Approximate values from a learned model for materials that may not exist (not simulated directly)

ML-r²SCAN+rVV10 with HSE06 band edges run on P3121 BaZnO2(01-12) on C2/m As2Te3(201), fit 2 finished: valence-band offset (BaZnO2 minus As2Te3) = -1.7 eV
ML-DFT (r2SCAN) run on NaTa4TiV6S18 (112) surface [C2221] finished: E_surf = 0.7 J/m2
ML-DFT (r2SCAN) run on Nb2Zn6InNi3 [Cm] finished: estimated bandgap energy = 0.0 eV
ML-DFT (r2SCAN) run on Ba3Sr2Mg [Pm] finished: shear modulus μ = 6 GPa
ML-DFT (r2SCAN) run on CuAg5Bi2F16 [C2/m] finished: shear modulus μ = 17 GPa
ML-DFT-PBEsol run on Co2Be2Al [C2221] finished: room-temperature resistivity = 15 μΩ-cm
ML-DFT (r2SCAN) run on CaFe12S19 [P63/mmc], neutral S vacancy, S-rich finished: defect formation energy = 1.5 eV
ML-r²SCAN+rVV10 run on ordered MnAgSbTe1.2Se1.8 [P21212] finished: formation enthalpy = -0.4 eV per atom
ML-r²SCAN+rVV10 with HSE06 band edges run on cobalt disilicide (110)–single-layer palladium disulfide interface (remark: this method failed a lab check) finished: n-type Schottky barrier = 0.8 eV
ML-HSE06+SOC run on In0.1875Ga0.8125As0.625Sb0.375/In0.5625Al0.1875Ga0.25As0.8125P0.1875 on GaAs(001) (remark: this method failed a lab check) finished: conduction-band offset (In0.5625Al0.1875Ga0.25As0.8125P0.1875 minus In0.1875Ga0.8125As0.625Sb0.375) = -0.1 eV
ML-RPBE run on KAuBiCl (01-11) surface [P-3m1] finished: H adsorption energy (RPBE) = 0.3 eV
an ML model of the study of a defect (r²SCAN+rVV10, against HSE06's band edges, with one trapped carrier's self-interaction removed) run on ordered Cd0.2Zn0.8Te [P3m1], F on the Te site (FTe) (remark: further charges may be stable) finished: defect formation energy at mid-gap under the most favorable growth conditions = 1.5 eV
ML-r²SCAN+rVV10 run on Tl3PmO3 [P21/m] finished: compression modulus = 31 GPa
ML-r²SCAN on a learned potential's paths run on yttrium monophosphide [P-6m2], P vacancy migration, path: the easiest finished: activation barrier for hopping = 1.9 eV
ML-DFT (r2SCAN) run on Mn in the Co matrix (T = 800 K) finished: free energy change per solute atom on segregation from the bulk to grain boundaries = -0.2 eV
ML-DFT (r2SCAN) run on K7Nb(SO4)6 [R-3] finished: ε∞ = 2.4
an ML model of a dielectric-dependent hybrid+SOC run on junction between β-Al0.25In0.5Ga1.25O3 and β-Al0.75In0.5Ga0.75O3 grown on β-Al0.25Ga1.75O3(010) (remark: this method failed a lab check) finished: valence-band offset (β-Al0.25In0.5Ga1.25O3 minus β-Al0.75In0.5Ga0.75O3) = 0.1 eV
ML-r²SCAN+rVV10 run on film of boron nitride (0001) (P63/mmc) on rubidium hexachlorotellurate (100) (Fm-3m), lattice match 3 (remark: this method failed a lab check) finished: separation work = 0.2 J/m2
ML-r²SCAN+rVV10 run on Bi3AlTe6 [Cm], neutral vacant Te site (VTe), Te-rich finished: defect formation energy = 1.5 eV
ML-DD-RSH-CAM run on KSc2AgS4 [Pbcm], interstitial S (remark: further charges may be stable) finished: (+/0) CTL above the VBM = 0.4 eV
ML-DFT (r2SCAN) run on K2Be(SeO4)2·2H2O [P21/c] finished: electron effective mass = 0.7 m0
ML-r²SCAN+rVV10 run on Fe2SBr2 [Fmm2] finished: shear modulus μ = 11 GPa
an ML model of the study of a defect (r²SCAN+rVV10, against HSE06's band edges) run on Si2BC2P [Cmc21], K in an interstitial position (K_i) (remark: further charges may be stable) finished: defect formation energy at mid-gap under the most favorable growth conditions = 8.6 eV
ML-hybrid DFT (HSE06) run on CaY2Te4 [I-42d] finished: ε∞ = 9